{"compound": "Gd4Ge3O12", "space_group": "P-1, No. 2", "system": "Gd and Ge on each other's sites, charge: 0", "method": "ML-r²SCAN", "energy to exchange two nearby atoms [eV]": 2.83}
{"compound": "CaTi2", "space_group": "Pnma, No. 62", "system": "Ca and Ti on each other's sites, charge: 0", "method": "ML-r²SCAN", "energy to exchange two nearby atoms [eV]": 1.30}
{"compound": "In2Mo2O7", "space_group": "C2", "system": "In and Mo on each other's sites, charge: 0", "method": "ML-r2SCAN+U", "energy to exchange two nearby atoms [eV]": 1.86}
{"compound": "MgO4Ti2", "space_group": "I41/a, No. 88", "system": "Mg and Ti on each other's sites, charge: 0", "method": "ML-r2SCAN+U", "energy to exchange two nearby atoms [eV]": 0.69}
{"compound": "Au3F4Fe4I18Sb", "space_group": "P21/c, No. 14", "system": "Fe and Au on each other's sites, charge: 0", "method": "ML-r2SCAN+U", "energy to exchange two nearby atoms [eV]": 0.53}
{"compound": "Zn4TeSe3", "space_group": "P-43m", "system": "Te and Zn on each other's sites, charge: 0", "method": "ML-r2SCAN+rVV10", "energy to exchange two nearby atoms [eV]": 5.58}
{"compound": "SrSeO3", "space_group": "P21/m", "system": "Se and Sr on each other's sites, charge: 0", "method": "ML-r²SCAN", "energy to exchange two nearby atoms [eV]": 4.23}
{"compound": "Ge3S4Sr", "space_group": "P21/c, No. 14", "system": "Sr and Ge on each other's sites, charge: 0", "method": "ML-r2SCAN+rVV10", "energy to exchange two nearby atoms [eV]": 1.32}
{"compound": "Ca9In20Mg3", "space_group": "C2, No. 5", "system": "In and Ca on each other's sites, charge: 0", "method": "ML-r²SCAN", "energy to exchange two nearby atoms [eV]": 1.00}
{"compound": "Al9Ir9Ni4Y6", "space_group": "P4/mmm, No. 123", "system": "Al and Y on each other's sites, charge: 0", "method": "ML-r²SCAN", "energy to exchange two nearby atoms [eV]": 1.78}
{"compound": "GdP6Sc5", "space_group": "C2/m, No. 12", "system": "Sc and Gd on each other's sites, charge: 0", "method": "ML-r²SCAN", "energy to exchange two nearby atoms [eV]": 0.16}
{"compound": "AsIrO", "space_group": "P213, No. 198", "system": "Ir and As on each other's sites, charge: 0", "method": "ML-r²SCAN", "energy to exchange two nearby atoms [eV]": 4.30}
{"compound": "Br5Ca2Cs", "space_group": "Immm, No. 71", "system": "Ca and Cs on each other's sites, charge: 0", "method": "ML-r2SCAN+rVV10", "energy to exchange two nearby atoms [eV]": 1.70}
{"compound": "Ra3CaSc2O9", "space_group": "C2/c", "system": "Ra and Ca on each other's sites, charge: 0", "method": "ML-r²SCAN", "energy to exchange two nearby atoms [eV]": 2.55}
{"compound": "Cd2CsMgPrS5", "space_group": "P3m1, No. 156", "system": "Cd and Mg on each other's sites, charge: 0", "method": "ML-r2SCAN+rVV10", "energy to exchange two nearby atoms [eV]": -0.18}
{"compound": "ordered CdSnP0.5As1.5", "space_group": "C2, No. 5", "system": "As and P on each other's sites, charge: 0", "method": "ML-r2SCAN+rVV10", "energy to exchange two nearby atoms [eV]": 0.05}
{"compound": "LiEu4B3N6", "space_group": "Im-3m", "system": "Eu and Li on each other's sites, charge: 0", "method": "ML-r²SCAN", "energy to exchange two nearby atoms [eV]": 1.28}
{"compound": "Fe2La3O14Sb3", "space_group": "R-3m, No. 166", "system": "La and Fe on each other's sites, charge: 0", "method": "ML-r2SCAN+U", "energy to exchange two nearby atoms [eV]": 1.70}
{"compound": "As2Ga2O7Sr", "space_group": "P21/c, No. 14", "system": "Ga and Sr on each other's sites, charge: 0", "method": "ML-r²SCAN", "energy to exchange two nearby atoms [eV]": 3.65}
{"compound": "BeGa3Ir4", "space_group": "P4/mmm, No. 123", "system": "Ir and Be on each other's sites, charge: 0", "method": "ML-r²SCAN", "energy to exchange two nearby atoms [eV]": 1.46}
{"compound": "NZr3", "space_group": "P42/n, No. 86", "system": "N and Zr on each other's sites, charge: 0", "method": "ML-r²SCAN", "energy to exchange two nearby atoms [eV]": 7.88}
{"compound": "scandium phosphate", "space_group": "I41/a, No. 88", "system": "Sc and P on each other's sites, charge: 0", "method": "ML-r²SCAN", "energy to exchange two nearby atoms [eV]": 4.79}
{"compound": "trivanadium tetrasulfide", "space_group": "P63/m, No. 176", "system": "V and S on each other's sites, charge: 0", "method": "ML-r²SCAN", "energy to exchange two nearby atoms [eV]": 7.41}
{"compound": "Nb3O8Tl", "space_group": "P21/c, No. 14", "system": "Tl and Nb on each other's sites, charge: 0", "method": "ML-r²SCAN", "energy to exchange two nearby atoms [eV]": 2.30}